Machine-learning estimates, not calculations

Task: estimate the estimated HSE06 result for a complex of a Sn_Ga substitution and a cobalt atom at an interstitial site in zinc-blende GaAs.
Answer: binding energy of the +2 complex -0.41 eV

Task: estimate the ML-predicted HSE06 result for a complex of an Al atom occupying a Si site and substitutional N on the Si sublattice in 4H-SiC.
Answer: binding energy of the complex formed via Al_Si(-1) + N_Si(0) → Al_Si–N_Si(-1) 0.28 eV

Q: What does estimated HSE06 give for the N_O-Sn_Hf pair in monoclinic HfO2 (P21/c)?
A: The binding energy associated with N_O(-1) + Sn_Hf(0) → N_O–Sn_Hf(-1) is 0.3 eV.

Task: estimate the ML-estimated HSE06 result for Ba at a Zr site next to Sc on the Zr site in monoclinic ZrO2 (P21/c).
Answer: binding energy in the neutral charge state 1.03 eV

Q: What does surrogate HSE06 give for interstitial Si next to one Co atom in an interstitial position in silicon?
A: The reaction energy gain for Co_i(0) + Si_i(0) → Co_i–Si_i(0) is 1.56 eV.

Task: estimate the ML-estimated HSE06 result for the F_N-Lu_Ga complex in hexagonal GaN.
Answer: binding energy with the Fermi level at mid-gap 0.43 eV

Task: estimate the ML-estimated HSE06 result for one C atom in place of a host O atom paired with an extra N atom between lattice sites at nearest-neighbour distance in α-quartz SiO2 (P3221).
Answer: fixed-charge binding energy for C_O(0) + N_i(+1) → C_O–N_i(+1) 4.45 eV

Task: estimate the ML-estimated HSE06 result for Ge on Al's site next to Mn on Al's site in w-AlN.
Answer: complex binding energy for total charge +1 0.06 eV